Learned estimates of DFT results

ML-r²SCAN predicts that MgBe3Zn2Si6As12 (Pmm2, #25) has an isotopically pure average lattice thermal conductivity at room temperature (r2SCAN, BTE) of 31.1 W m⁻¹ K⁻¹.
ML-HSE06 + SOC gives Si0.0625Ge0.90625Sn0.03125/Ge on Si0.75Ge0.25(001) (remark: this method failed a lab check) a valence band discontinuity ΔEv (positive if higher in Si0.0625Ge0.90625Sn0.03125) of 0.00 eV.